Neural-network predictions for real and hypothetical materials:

Calculations on HfTe3(001) on top of InS(010) with ML-r2SCAN+rVV10 (remark: this method failed a lab check) yield a W_sep of 0.25 J m⁻².

With ML-r2SCAN+rVV10, we obtain for the (112) face of orthorhombic LiCuNpS3 in Cmcm a surface formation energy of 0.70 J m⁻².

With ML-DFT (r2SCAN), we obtain for the (001) surface of Y16Al15MoO48 in P-1 a surface formation energy of 1.70 J m⁻².

Calculations on orthorhombic Tb3Cu4Ge4 in Immm with ML-DFT (r2SCAN) yield an intrinsic resistivity at 300 K of 21.2 μΩ cm.

With ML-DFT (r2SCAN), we obtain for TaV2Sb in P42/mmc a K0 of 189 GPa.

With ML-r2SCAN+rVV10, we obtain for the (100) face of cubic La4Se3S in Pm-3m a surface formation energy of 0.72 J m⁻².

Calculations on Fm-3m KF(100) on P63/mmc AgCoO2(10-10) with ML-r2SCAN+rVV10 with HSE06 band edges yield a valence band offset ΔEv (positive if lower in the substrate) of -2.23 eV.

With ML-DD-RSH-CAM, we obtain for a hafnium antisite on the barium site in tetragonal Ba3Hf2O7 in I4/mmm (remark: further charges may be stable) a charge-state transition level (1+/0) referenced to the VBM of 5.52 eV.

Calculations on tetragonal Ce4US10 in I4/m with ML-DFT (r2SCAN) yield a CBM effective mass of 27.1 m₀.

With ML-DFT (r2SCAN), we obtain for Y6In5As5O24 in Ama2 a CBM effective mass of 0.91 m₀.

With ML-r2SCAN+rVV10, we obtain for NaInS2(10-14) on top of LaGaO3(100) (remark: this method failed a lab check) a W_sep of 0.86 J m⁻².

Calculations on S47Te27Si26 glass with ML-r2SCAN+rVV10 (remark: a learned potential made the glass) yield a modulus of elasticity in tension of 13.1 GPa.

With ML-DFT (r2SCAN), we obtain for crystalline Ru3Ni/a-HfSiO4, with 7 O/nm² at the interface (remark: a learned potential made the glass; this method failed a lab check) an effective gate work function φm,eff of 5.89 eV.

With ML-r2SCAN+rVV10 with HSE06 band edges, we obtain for a BaCl2(001)/LaOBr(001) stack a valence band offset ΔEv (positive if lower in the substrate) of 0.55 eV.

With ML-r2SCAN+rVV10, we obtain for monoclinic NaCrGeSe3 in P21/m a CBM effective mass of 1.21 m₀.

With ML-r2SCAN+rVV10 with HSE06 band edges, we obtain for the Tl(0001)/Y2SiO5(−111) (X2 oxyorthosilicate structure) interface a barrier height ΦBn of 2.73 eV.

Calculations on the TiN(001)/YVO4(100) (zircon structure) interface with ML-r2SCAN+rVV10 (remark: this method failed a lab check) yield a W_sep of 0.93 J m⁻².

With an ML model of a dielectric-dependent hybrid with spin–orbit coupling, we obtain for the SrSnO3/AgTaO3 heterojunction (substrate: CaZrO3(001)) (remark: this method failed a lab check) a conduction band offset ΔEc (positive if lower in the first layer) of 0.01 eV.

With ML-r2SCAN+rVV10, we obtain for Rb3Pb2US6 in C2/m an estimated energy band gap of 1.48 eV.

Calculations on the (010) surface of Pt2Ga5As in C2/m with ML-DFT (r2SCAN) yield a surface formation energy of 0.82 J m⁻².

With ML-DFT (r2SCAN), we obtain for a neutral vacant sulfur site in monoclinic Ag6SiO4(SO4) in C2 (in the sulfur-rich limit) a defect formation enthalpy ΔHf of 8.84 eV.

Calculations on a-Ta0.7Al0.3O2.2 in contact with SiGe3 with ML-r2SCAN with hybrid band edges (remark: a learned potential made the glass; this method failed a lab check) yield a conduction band offset ΔEc (positive if lower in the semiconductor) of 1.49 eV.

With ML-DFT (r2SCAN), we obtain for TaNi3 in contact with AlSb(110) a specific interface energy γi of 0.74 J m⁻².

Calculations on ScCe3Te6 in R-3m with ML-r2SCAN+rVV10 yield a mean linear CTE at 300 K of 11.8 10⁻⁶/K.